Estimated by a model fitted to DFT

ML-predicted r2SCAN+rVV10 gives dimolybdenum carbide (010) grown on zirconium triselenide (001) (remark: this method failed a lab check: work of separation) a work of separation of 1.9 J/m². ML-predicted r2SCAN+rVV10 gives Cu6Sn5(001) grown on indium(001) a work of separation of 1.59 J/m². ML-predicted r2SCAN+rVV10 gives diplatinum silicide (100) grown on copper(I) sulfide (101) (remark: this method failed a lab check: work of separation) a work of separation of 1.82 J/m². ML-predicted r2SCAN+rVV10 predicts that Pm-3m Ti3AlC(110) on C2/m Ni3Sn4(001) has a work of separation of 3.55 J/m².